| Crystal | Method | Remark | Electron barrier from the first layer into the second [eV] |
|---|---|---|---|
| Si0.90625Ge0.0625Sn0.03125/SiGe (56.25% Ge) heterojunction (substrate: Si0.75Ge0.25(110)) | ML-HSE06 + spin-orbit coupling | this method failed a lab check | 0.2 |
| InAsP (75% P)/GaAsSb (50% Sb) heterojunction (substrate: GaSb(001)) | ML-HSE06 + spin-orbit coupling | this method failed a lab check | 0.1 |
| GaSb/InGaP (37.5% In) heterojunction (substrate: AlAs0.6875P0.3125(001)) | ML-HSE06 + spin-orbit coupling | this method failed a lab check | 0.2 |
| InAlN (12.5% In)/In0.1875Al0.5Ga0.3125N heterojunction (substrate: ZnO(0001)) | ML-HSE06 + spin-orbit coupling | this method failed a lab check | -0.6 |
| InGaAs (18.75% In)/Al0.4375Ga0.5625As0.4375Sb0.5625 heterojunction (substrate: InP(110)) | ML-HSE06 + spin-orbit coupling | this method failed a lab check | 0.9 |
| GaAs0.8125P0.1875/Ge0.96875Sn0.03125 on In0.1875Ga0.8125As(001) | ML-HSE06 + spin-orbit coupling | this method failed a lab check | -0.2 |
| AlGaN (31.25% Al)/In0.0625Al0.1875Ga0.75N heterojunction (substrate: GaN(0001)) | ML-HSE06 + spin-orbit coupling | this method failed a lab check | -0.3 |
| InGaP (43.75% In)/AlAsP (87.5% P) heterojunction (substrate: Si(001)) | ML-HSE06 + spin-orbit coupling | this method failed a lab check | -0.4 |
| Al0.375Ga0.625As0.1875Sb0.8125/InAsP (31.25% P) heterojunction (substrate: GaSb(001)) | ML-HSE06 + spin-orbit coupling | this method failed a lab check | -0.9 |
| ZnTe/In0.125Ga0.875As0.3125Sb0.6875 heterojunction (substrate: In0.375Al0.625As(001)) | ML-HSE06 + spin-orbit coupling | this method failed a lab check | -0.8 |
| InAlAs (25% In)/In0.6875Ga0.3125As0.5P0.5 heterojunction (substrate: InP(001)) | ML-HSE06 + spin-orbit coupling | this method failed a lab check | -0.7 |
| GaAsSb (68.75% Sb)/GaAlSb (25% Ga) heterojunction (substrate: InP(001)) | ML-HSE06 + spin-orbit coupling | this method failed a lab check | 0.2 |
| SiGe (96.875% Ge)/AlGaAs (75% Al) heterojunction (substrate: InP(110)) | ML-HSE06 + spin-orbit coupling | this method failed a lab check | 0.7 |
| Al0.125Ga0.875As0.9375P0.0625/In0.3125Al0.6875As0.8125Sb0.1875 on GaSb(001) | ML-HSE06 + spin-orbit coupling | this method failed a lab check | 0.6 |
| GaAsSb (75% Sb)/Al0.9375Ga0.0625As0.3125P0.6875 heterojunction (substrate: GaAs(001)) | ML-HSE06 + spin-orbit coupling | this method failed a lab check | -0.4 |
| InP/Si0.375Ge0.625 on Si0.75Ge0.25(001) | ML-HSE06 + spin-orbit coupling | this method failed a lab check | 0.1 |